Surrogate-model predictions

Within ML-estimated r2SCAN, the Cl_As-V_As pair with charge +3 in AlAs (zinc-blende) is found to have an energy barrier for diffusion (excluding formation) of 2.43 eV.
An O interstitial beside Ba replacing a Hf atom in Hf0.5Zr0.5O2 in hafnia's polar orthorhombic form, with Hf and Zr in alternate (001) planes was studied in ML-HSE06, where its neutral complex dissociation energy equals 1.41 eV.
Within ML-r2SCAN, the Te interstitial in the 0 charge state in bulk 2H-WSe2 is found to have a migration barrier of 1.23 eV.
Within ML-estimated HSE06, Se at a Si site beside Ag in place of one Si atom in diamond cubic Si in Fd-3m (remark: shallow levels aren't counted) is found to have a ε(+1/0) referenced to the valence band edge of 0.42 eV.
A complex of Na at a Ge site and Sb replacing a Ge atom in rutile GeO2 was studied in ML-HSE06, where its binding energy of the +1 complex equals 0.39 eV.
Within ML-estimated HSE06, Zn at a site normally held by Al directly beside one Mo atom in place of a host Al atom in α-Al2O3 is found to have a binding energy (Fermi level at mid-gap) of 0.57 eV.
Within ML-estimated HSE06, a complex of B substituting for Zr and Sr substituting for Zr in monoclinic ZrO2 is found to have a fixed-charge binding energy for B_Zr(0) + Sr_Zr(0) → B_Zr–Sr_Zr(0) of 1.81 eV.
Within surrogate HSE06, a complex of gold in place of one carbon atom and an oxygen atom occupying a carbon site in C in Fd-3m is found to have a charge-conserving binding energy for Au_C(-2) + O_C(0) → Au_C–O_C(-2) of 4.66 eV.
Within ML-HSE06, the first-neighbour pair formed by Cd on the Si sublattice and a single K interstitial in orthorhombic Si2N2O (remark: shallow levels aren't counted) is found to have a -1/-3 thermodynamic level (from VBM) of 6.43 eV.
The Al_Zn-N_i complex in wurtzite ZnO was studied in surrogate HSE06, where its binding energy (attraction positive) for Al_Zn(+1) + N_i(0) → Al_Zn–N_i(+1) equals 0.23 eV.
A Cd_Mg substitution paired with an extra, interstitial N atom in rock-salt MgO was studied in ML-predicted HSE06 (remark: shallow levels aren't counted), where its position of the +3/+2 level above the VBM equals 0.36 eV.
The first-neighbour pair formed by an extra C atom between lattice sites and an extra Ni atom between lattice sites in diamond-cubic Ge in Fd-3m was studied in estimated HSE06, where its charge-conserving binding energy for C_i(+1) + Ni_i(0) → C_i–Ni_i(+1) equals 0.6 eV.
A Be interstitial next to an extra, interstitial O atom in beta-Si3N4 in P63/m was studied in ML-estimated HSE06, where its complex binding energy for total charge +2 equals 0.61 eV.
The In_Mo-Nb_Mo pair in bulk 2H-MoS2 was studied in surrogate HSE06, where its binding energy, neutral complex from neutral partners equals -0.15 eV.
The Ba interstitial, q = +2 in anatase TiO2 was studied in ML-estimated r2SCAN, where its migration energy equals 1 eV.
Within ML-estimated r2SCAN, interstitially diffusing B carrying total charge +1 in HfO2 in Pca21 (polar orthorhombic) is found to have a hopping barrier for long-range diffusion of 1.11 eV.